Approximate values from a learned model for real and hypothetical materials (not calculations)

Calculations on GeMoTi (Pnma) with ML-r²SCAN yield an imaginary part of the dielectric constant at a wavelength of 633 nm of 25.0.
Calculations on Co₆Ho₇In₂₃ (P-3m1) with ML-r²SCAN yield a worst-axis resistivity scaling figure of merit ρ0 × λ of 58 ×10⁻¹⁶ Ω m².
With ML-r²SCAN, we obtain for As₄CaGa₂Mg₂ (Cm) a largest squared electromechanical coupling factor for thickness-shear vibration of 7.6 %.
With ML-r²SCAN, we obtain for Ge₃In₆O₉Rh₃Ta₂Zn₃ (I-4m2) a worst-axis resistivity scaling figure of merit ρ0 × λ of 293 ×10⁻¹⁶ Ω m².
Calculations on Hf₃N₅Sc (C2/m) with ML-r²SCAN yield a cohesive energy (E_coh) of 7.17 eV/atom.
With ML-r2SCAN+rVV10, we obtain for BiCe₂K₃Se₆ (C2/m) an energy separation to the next conduction band of the same spin of 0.00 eV.
Calculations on BiGaZr₆ (Pm-3) with ML-r²SCAN yield a Fermi-level DOS including spin-orbit effects of 1.09 per eV per atom.
Calculations on ordered K₀.₅Na₀.₅SrH₆N₃ (P3m1) with ML-r²SCAN yield a position of the strongest infrared absorption band of 375 1/cm.
With ML-r²SCAN, we obtain for Ga₂IrSbSr (I4mm) a Fermi-level DOS including spin-orbit effects of 0.430 per eV per atom.
Calculations on the (11-23) surface of K2Sr14Ge3Te9 (R3) (from the bulk band edges) with ML-HSE yield an electron affinity of 1.94 eV.
Calculations on KAlTeO (Cc) with ML-r2SCAN+rVV10 and r2SCAN yield an electron polaron binding energy of 49 meV.
Calculations on a Ni₂O₅Te(100) slab (C2/m) (from the bulk band edges) with ML-HSE yield an electron affinity of 4.41 eV.
Calculations on Ag₃CCu₃Ir₂N (I4/mmm) with ML-r²SCAN yield a real part of the dielectric constant at a wavelength of 633 nm of -1.5.
Calculations on Mg₂Rb₇ (P-3m1) with ML-r²SCAN yield a cohesive energy (E_coh) of 1.67 eV/atom.
Calculations on CaLaAuRu3 (Fmmm) with ML-r²SCAN yield a reflectance at the local minimum of the reflection spectrum of 53.1 %.
Calculations on Ba₁₄In₂Ni₅O₂₂ (Fd-3m) with ML-r²SCAN yield a total integrated IR intensity of 21904 km/mol.
With ML-r2SCAN+rVV10, we obtain for the Pb (111) [Fm-3m]/Cu₂ZnGeSe₄ (001) [I-42m] interface an interface dipole barrier of -0.73 eV.
With ML-r2SCAN+U and HSE06, we obtain for NbO₆ScTe (P4₂nm) a highest shear-mode piezoelectric charge coefficient of 19.2 pC/N.
With ML-r²SCAN, we obtain for BaSrCuGe3 (P4/mmm) an elastic tensor component C44 of 28.7 GPa.
With ML-r2SCAN shifted to the HSE06 gap + spin-orbit coupling, we obtain for I₄MnRb₂ (P2₁) a birefringence at a wavelength of 589 nm of 0.0202.
Calculations on the YbIn (100) [Pm-3m]/WSi₂ (110) [I4/mmm] interface with ML-r2SCAN+rVV10 yield a contact potential of -0.90 eV.
With ML-r²SCAN, we obtain for Cu₃O₄Se₄Zn₄ (I-42m) an absorption cross section per unit volume of a small sphere in water from 700 to 1350 nm of 12.8 μm²/μm³.
Calculations on Be₂F₅Rb (C2/c) with ML-r²SCAN yield a predicted direct gap Eg^dir of 8.18 eV.
Calculations on a neutral oxygen vacancy (V_O) in Na₃O₇Si₂Y (P6₃) with ML-r²SCAN yield a change in net magnetic moment per vacancy of 0.000 μ_B.